formula & space group & theory & remark & result \\
\hline
LaCuIn & P-62m & ML-r²SCAN & - & plasma frequency 2.72 eV \\
RhBi₂ on top of diamond(110) & - & ML-r2SCAN with HSE06 band edges & this method failed a lab check & electron barrier 4.07 eV \\
amorphous Si-Zr-Hf-Mg-O-N (cation ratio Si:Zr:Hf:Mg = 46:29:15:10, N/(N+O) = 0.07) & - & ML-r2SCAN+rVV10 & a learned potential made the glass & density 4.46 g/cm³ \\
tetragonal SrS₂(100) covered by tetragonal YVO₄(100) & - & ML-r2SCAN+rVV10 with HSE06 band edges & - & valence offset (film less substrate) -3.66 eV \\
amorphous Te₀.₇₁Zr₀.₁₆Y₀.₁₃Ox & - & ML-r2SCAN+rVV10 & a learned potential made the glass & Young's modulus 52.8 GPa \\
amorphous SiO₂/HfO₂ with a mixed-oxide dipole layer (50% In, 50% Rb) & - & ML-r²SCAN & a learned potential made the glass; this method failed a lab check; the HfO2 is largely crystalline & threshold shift -1.204 V \\
LuB₂ on top of AlGaN₂(0001̄) & - & ML-r²SCAN & - & interface energy -0.06 J/m² \\
Zr2RhC & R-3m & ML-r²SCAN & - & shear modulus 64 GPa \\
In₈Al₂CrSi₉O₃₆ & Pm & ML-G0W0 with spin-orbit coupling & - & predicted band gap 4.32 eV \\
amorphous Ge–As–Te (29 at.% Ge, 6 at.% As and 65 at.% Te) & - & ML-r2SCAN with HSE06's shift & a learned potential made the glass; this method failed a lab check & predicted Tauc gap 0.54 eV \\
Ge₂SeS₃(0001) & P3m1 & ML-r2SCAN+rVV10 & - & surface energy 0.14 J/m² \\
Li₅AgB₆C₆ & R3̄m & ML-r²SCAN & - & bulk modulus 156 GPa \\